Machine-learning estimates, not calculations

Calculations on the +1 state of interstitial Cr in silicon with ML-predicted r2SCAN yield an activation energy for migration of 0.76 eV. With ML-HSE06, we obtain for diffusing Ru interstitials in the 0 charge state in polar orthorhombic HfO2 a kinetic barrier to long-range diffusion of 1.84 eV. With ML-r2SCAN, we obtain for the -2 state of C_As–V_As pair in GaAs in F-43m (zinc-blende) a long-range migration barrier of 2.55 eV. Calculations on interstitial titanium diffusion in Si2N2O in Cmc21 (orthorhombic, charge 0) with surrogate HSE06 yield a kinetic barrier to long-range diffusion of 0.69 eV. With ML-r2SCAN, we obtain for the C_Sn–V_Sn complex, q = -4 in SnO2 in P42/mnm (rutile) a migration energy of 2.46 eV. With ML-estimated r2SCAN, we obtain for W_C bound to a nearest-neighbour C vacancy, q = +2 in SiC in F-43m (3C) a migration enthalpy of 5.3 eV. Calculations on Ti_i(0) in MgO (rock-salt) with ML-estimated r2SCAN yield a migration enthalpy of 0.64 eV. With surrogate HSE06, we obtain for Mo on In moving with a neighbouring V_In carrying total charge 0 in In2O3 (bixbyite) a migration barrier of 3.2 eV. Calculations on the interstitial B atom in the -1 charge state in tetragonal ZrO2 with estimated r2SCAN yield a migration barrier of 1.62 eV. With surrogate HSE06, we obtain for Ar_int in charge state 0 in LiTaO3 (rhombohedral) a long-range migration barrier of 0.92 eV. With ML-r2SCAN, we obtain for Ru interstitial with charge +2 in zinc-blende GaP an energy barrier for diffusion (excluding formation) of 1.29 eV. With ML-predicted HSE06, we obtain for Cr atom at an interstitial site in charge state +2 in rhombohedral LaAlO3 a migration barrier of 1.73 eV. With ML-predicted r2SCAN, we obtain for W(i) in the 0 charge state in AlAs (zinc-blende) a migration barrier of 1.56 eV. Calculations on the interstitial Mn atom with charge +3 in Al2O3 (θ-phase) with ML-predicted r2SCAN yield a diffusion barrier of 0.94 eV. Calculations on diffusing B interstitials carrying total charge 0 in ZnTe (zinc-blende) with ML-predicted r2SCAN yield a migration energy of 0.74 eV. With ML-estimated r2SCAN, we obtain for the +3 state of mobile interstitial W in rutile TiO2 a migration barrier of 1.82 eV.